Learned estimates of DFT results for known or invented materials.

Calculations on TiV$_3$O$_9$ (space group Cc) with ML-hybrid DFT (HSE06) yield a predicted energy gap of 1.38 eV.

With ML-hybrid DFT (HSE06), we obtain for C13H17ClN2O3Se (space group P-1) a predicted energy gap of 3.96 eV.

With ML-hybrid DFT (HSE06), we obtain for Mg$_7$Be$_{16}$N$_{15}$ (space group P$\bar{3}$1m) a predicted energy gap of 1.63 eV.

Calculations on BaPd$_2$Ge$_2$ (space group I4/mmm) with ML-hybrid DFT (HSE06) yield a predicted energy gap of 0.00 eV.

Calculations on BaFe2(PO4)2(OH)2·8H2O (space group P-1) with ML-hybrid DFT (HSE06) yield a predicted energy gap of 3.94 eV.

Calculations on Rb$_2$Ti$_2$Br$_9$Cl$_5$ (space group Ibca) with ML-hybrid DFT (HSE06) yield a predicted energy gap of 2.30 eV.

With ML-GW (G₀W₀@HSE06), we obtain for AgScCl$_4$ (space group Cmmm) a predicted energy gap of 4.51 eV.

With ML-hybrid DFT (HSE06), we obtain for Ag$_7$AsTe$_2$S$_4$ (space group P2$_1$3) a predicted energy gap of 1.29 eV.

With ML-hybrid DFT (HSE06), we obtain for Ca$_4$Mg$_9$Sc$_8$Al$_3$Ag$_6$ (space group R$\bar{3}$m) a predicted energy gap of 0.00 eV.

Calculations on Be$_2$ZnHgSe$_4$ (space group P$\bar{1}$) with ML-hybrid DFT (HSE06) yield a predicted energy gap of 2.47 eV.

Calculations on PaPu$_2$Se$_6$ (space group Immm) with ML-hybrid DFT (HSE06) yield a predicted energy gap of 0.00 eV.

Calculations on Ba2CuAs (space group Cmcm) with ML-hybrid DFT (HSE06) yield a predicted energy gap of 0.00 eV.